Estimates from a network trained on simulations for real and hypothetical materials (not simulated directly).

Formula, Space group, Case, Method, Remark, Result
O10Pb2Sr2Ti3, "Imm2, orthorhombic", -, ML-DFT (r2SCAN), -, ion-clamped dielectric constant (r²SCAN) 5.70
face-centered cubic hafnium, -, dilute Mn solute, ML-DFT (r2SCAN), -, enthalpy of solution from the pure element 0.38 eV
two-layer CrP2Se7, -, -, ML-r²SCAN+rVV10, this method failed a lab check, work of separation W_sep 0.255 J m-2
Ca5O6Sr, "C2/m, monoclinic", calcium self-interstitial (Ca_i), ML-r²SCAN with HSE06 band edges, further charges may be stable, (+1/0) level relative to the valence band maximum 5.15 eV